# A fitted model's guesses for possibly hypothetical materials

ML-r2SCAN shifted to the HSE06 gap run on Cs2 Mo5 O18 Si1 Th1 (space group P-42m) finished: refractive index n in the crystallographic c direction at λ = 589 nm = 2.09